Machine-learning estimates, not calculations

Calculations on P63/mmc NiSb(10-11) on Fm-3m SrSe(100) with ML-r2SCAN+rVV10 (remark: this method failed a lab check: work of separation) yield a work of separation W_sep of 0.9 J/m².
With ML-r2SCAN+rVV10, we obtain for P-3m1 CaMg2N2(10-11) on I4/mcm KN3(112) a work of separation W_sep of 0.5 J/m².
Calculations on the cubic Nb3Pt(111)/orthorhombic Rb2PtS2(011) interface with ML-r2SCAN+rVV10 (remark: this method failed a lab check: work of separation) yield a work of separation W_sep of 1.4 J/m².
With ML-r2SCAN+rVV10, we obtain for the tetragonal TiSb2(112)/hexagonal AgCoO2(0001) interface (remark: this method failed a lab check: work of separation) a work of separation W_sep of 2 J/m².
With ML-r2SCAN+rVV10, we obtain for Pnma Sb2Se3(100) on Fm-3m LiBr(100) a work of separation W_sep of 0.2 J/m².
With ML-r2SCAN+rVV10, we obtain for the antifluorite Ir2P(100)/anti-ThCr2Si2-type Gd2BiO2(103) interface a work of separation W_sep of 2.8 J/m².
Calculations on CuAu(101)/baddeleyite-type ZrO2(−111) with ML-r2SCAN+rVV10 (remark: this method failed a lab check: a work of adhesion's change between two substrates) yield a work of separation W_sep of 0.9 J/m².
With ML-r2SCAN+rVV10, we obtain for the tetragonal CoPt(100)/cubic Nb3Sn(111) interface a work of separation W_sep of 4.8 J/m².
With ML-r2SCAN+rVV10, we obtain for the rhombohedral NaLuS2(0001)/orthorhombic YCuS2(001) interface a work of separation W_sep of 0.7 J/m².
With ML-r2SCAN+rVV10, we obtain for the bct In(001)/cubic perovskite RbGeI3(110) interface (remark: this method failed a lab check: work of separation) a work of separation W_sep of 0.2 J/m².
Calculations on the fcc Cu(100)/tetragonal GeO2(110) interface with ML-r2SCAN+rVV10 (remark: this method failed a lab check: work of separation) yield a work of separation W_sep of 1.4 J/m².
With ML-r2SCAN+rVV10, we obtain for the cubic Ir(111)/L21 Co2MnSn(100) interface a work of separation W_sep of 5.1 J/m².
Calculations on I4/mmm Pa(101) on P21/c MoO2(100) with ML-r2SCAN+rVV10 yield a work of separation W_sep of 3.6 J/m².
With ML-r2SCAN+rVV10, we obtain for the cubic NaCl(110)/cubic GaN(110) interface a work of separation W_sep of 0.7 J/m².
With ML-r2SCAN+rVV10, we obtain for the cubic Ir3Ge7(100)/tetragonal KGa3(112) interface (remark: this method failed a lab check: work of separation) a work of separation W_sep of 2 J/m².
With ML-r2SCAN+rVV10, we obtain for the tetragonal Pd4S(100)/CsCl-type YAg(110) interface a work of separation W_sep of 3.9 J/m².